ML estimates for known or invented materials:

We ran ML-r2SCAN and HSE06 on Pm2OS2 (P21/c) and found that its electronic permittivity is 5.56.
We ran ML-r²SCAN on the (110) surface of Pr3OsO7 (Cmcm) (from the bulk band edges) (remark: 4f levels left out) and found that its ionization energy is 4.24 eV.
We ran an ML model of a dielectric-dependent hybrid+SOC on the interface of KTa0.5Sb0.5O3 with SrSnO3, strained to Ba0.5Pb0.5SnO3 (001) (remark: this method failed a lab check) and found that its electron barrier from the first layer into the second is -0.65 eV.
When Fm-3m K2Se(111) on Pna21 MgP2(100), fit 3 is calculated with ML-r2SCAN+rVV10 (remark: this method failed a lab check), the work of separation is 0.47 J/m².
We ran ML-r²SCAN on V3Ir deposited on InAlP2(001) and found that its interface energy is 0.80 J/m².
When a RaSn3O4(0001) slab (P-62c) is calculated with ML-r²SCAN, the surface energy is 0.37 J/m².
When the As–Au antisite pair in Y3Au4As4 (Immm) (charge: 0) is calculated with ML-r²SCAN, the energy to exchange two nearby atoms is 0.96 eV.
When a Ba2Zr3Ti12N20(101) slab (I4/m) is calculated with ML-r²SCAN, the work function is 2.79 eV.